Values estimated by a neural network for possibly hypothetical materials

Calculations on the crystalline Hf–a-SiO2 interface with ML-DFT-r2SCAN (remark: a learned potential made the glass; this method failed a lab check) yield an effective work function of 3.66 eV. Calculations on crystalline MoReRu2 on amorphous ZrO2 with 4.5 O/nm² between them with ML-DFT-r2SCAN (remark: a learned potential made the glass; this method failed a lab check) yield an effective work function of 4.59 eV. With ML-DFT-r2SCAN, we obtain for the ReRu–a-Al2O3 interface, with 7 interfacial O atoms per nm² (remark: a learned potential made the glass; this method failed a lab check) an effective work function of 5.71 eV. Calculations on the crystalline PtTi–a-Al2O3 interface, with 4.5 interfacial O atoms per nm² with ML-DFT-r2SCAN (remark: a learned potential made the glass; this method failed a lab check) yield an effective work function of 4.52 eV. With ML-DFT-r2SCAN, we obtain for the La3Cd–a-ZrO2 interface (remark: a learned potential made the glass; this method failed a lab check) an effective work function of 3.58 eV. With ML-DFT-r2SCAN, we obtain for the crystalline NbOs–a-HfO2 interface (remark: a learned potential made the glass; this method failed a lab check) an effective work function of 4.14 eV. With ML-DFT-r2SCAN, we obtain for the HfRu–a-SiO2 interface (remark: a learned potential made the glass; this method failed a lab check) an effective work function of 3.81 eV. Calculations on the largely disordered CuZr–a-HfSiO4 interface with ML-DFT-r2SCAN (remark: a learned potential made the glass; this method failed a lab check) yield an effective work function of 3.91 eV. With ML-DFT-r2SCAN, we obtain for the crystalline PdN–a-ZrO2 interface (remark: a learned potential made the glass; this method failed a lab check) an effective work function of 4.48 eV. Calculations on the crystalline Ti3MoC4–a-HfO2 interface with ML-DFT-r2SCAN (remark: a learned potential made the glass; this method failed a lab check) yield an effective work function of 4.34 eV. With ML-DFT-r2SCAN, we obtain for the W3Ti–a-Al2O3 interface, with 2 interfacial O atoms per nm² (remark: a learned potential made the glass; this method failed a lab check) an effective work function of 4.07 eV. Calculations on the crystalline Ti3HfC4–a-HfSiO4 interface with ML-DFT-r2SCAN (remark: a learned potential made the glass; this method failed a lab check) yield an effective work function of 4.95 eV.